As discussed, the ML-estimated phononic thermal conductivity of YbCd2Bi2 is 2.64 W/(m K).